These calculated values have been blurred a little, so none is exact

Q: What does approximate HSE06 give for the Sn_Ga-Zn_Ga pair in InGaZnO4 in P2/m (an ordered alloy)?
A: The defect-pair binding energy for Sn_Ga(+1) + Zn_Ga(0) → Sn_Ga–Zn_Ga(+1) is 0.41 eV.

Q: What does approximate HSE06 give for the 1NN complex of Sr at a site normally held by Hf with N at a site normally held by O in HfZrO4 in Pc (an ordered alloy)?
A: The energy released by the reaction N_O(+3) + Sr_Hf(-2) → N_O–Sr_Hf(+1) is 1.96 eV.

Task: estimate the approximate HSE06 result for the first-neighbour pair formed by Cl occupying one S site and the Zn monovacancy in zinc-blende ZnS in F-43m.
Answer: binding energy at E_F = the conduction band's bottom 1.51 eV

Task: estimate the approximate HSE06 result for B substituting for C next to Si on the C site in 4H-SiC.
Answer: stabilization energy of the pair in B_C(0) + Si_C(+1) → B_C–Si_C(+1) 1.23 eV

Task: estimate the approximate HSE06 result for a S_O substitution beside iron replacing a gallium atom in β-Ga2O3 in C2/m (remark: Fe_Ga–S_O(+6) may not be converged; the host may rearrange around Fe_Ga–S_O(+6); S_O(+4) may not be converged; the host may rearrange around S_O(+4)).
Answer: complex binding energy for total charge +6 0.65 eV

Q: What does approximate HSE06 give for one H atom in an interstitial position next to H at an interstitial site in HfO2 in Pca21?
A: The binding energy for H_i(+1) + H_i(+1) → H_i–H_i(+2) is -0.22 eV.

Q: What does approximate HSE06 give for a single Y atom replacing Ti immediately neighbouring one Y atom in place of a host Ti atom in anatase TiO2?
A: The fixed-charge binding energy for Y_Ti(0) + Y_Ti(0) → Y_Ti–Y_Ti(0) is 0.27 eV.

Task: estimate the approximate HSE06 result for a complex of the V_N defect and substitutional Zr on the Al site at nearest-neighbour separation in wurtzite AlN.
Answer: binding energy (positive if they attract) (Zr_Al(0) + v_N(-1) → Zr_Al–v_N(-1)) 2.92 eV

Q: What does approximate HSE06 give for Cl substituting for Te paired with a vacant Zn site in zinc-blende ZnTe?
A: The binding energy (Fermi level at the valence band's top) is 1.2 eV.

Task: estimate the approximate HSE06 result for the 1NN complex of the Ge_Si substitutional defect with the P-on-Si substitution in beta-Si3N4 in P63/m (remark: Ge_Si–P_Si(-5) has rearranged away from the named sites; some electrons of Ge_Si–P_Si(-5) may be the host's own; Ge_Si–P_Si(-5) may not be converged; some electrons of P_Si(-3) may be the host's own).
Answer: pair binding energy (Ge_Si(-2) + P_Si(-3) → Ge_Si–P_Si(-5)) -1.63 eV

Task: estimate the approximate HSE06 result for P on the Si sublattice as a nearest neighbour of Au occupying one Si site in silicon.
Answer: neutral binding energy 1.55 eV

Task: estimate the approximate HSE06 result for Si at a C site next to a V_C vacancy in C in Fd-3m.
Answer: binding energy (positive if they attract) (Fermi level at the conduction band's bottom) 8.01 eV